Hf2RuSi2 (space group P4/mbm) was studied in ML-PBEsol+SOC, where its room-temperature resistivity equals 49 uOhm cm.
Within ML-r²SCAN, W2Tc (space group P-3m1) is found to have a room-temperature resistivity of 17.3 uOhm cm.
Within ML-PBEsol+SOC, La4Bi3Pd4Se7 (space group C2/m) is found to have a room-temperature resistivity of 104 uOhm cm.
Within ML-r²SCAN, Ca3Co2BH5 (space group P4/nmm) is found to have a room-temperature resistivity of 23.8 uOhm cm.
AgAsZn2 (space group Fm-3m) was studied in ML-PBEsol+SOC, where its room-temperature resistivity equals 25.6 uOhm cm.
Within ML-r²SCAN, Sc2InN2 (space group Pmmn) is found to have a room-temperature resistivity of 21.6 uOhm cm.
Co5Al2C3 (space group R-3m) was studied in ML-r²SCAN, where its room-temperature resistivity equals 34.8 uOhm cm.
Ni6Zn2Ge (space group P-62m) was studied in ML-r²SCAN, where its room-temperature resistivity equals 12.4 uOhm cm.
Within ML-PBEsol+SOC, LiPdGa2 (space group Fm-3m) is found to have a room-temperature resistivity of 11.1 uOhm cm.
ScTa4Cu4Pd7 (space group P1) was studied in ML-PBEsol, where its room-temperature resistivity equals 38.0 uOhm cm.
Within ML-r²SCAN, YPd14Sb (space group Imm2) is found to have a room-temperature resistivity of 30.5 uOhm cm.
Within ML-r²SCAN, Sr4Bi3 (space group I-43d) is found to have a room-temperature resistivity of 151 uOhm cm.